formula  symmetry  case  method  remark  result
Au2 K2 S4 Sn1  P-1  F incorporated on the S sublattice  ML-r2SCAN+rVV10 with HSE06 band edges  further charges may be stable  (0/+) donor level above the valence band 1.40 eV
ScSeCu  Imma  -  ML-r2SCAN  -  compression modulus 91 GPa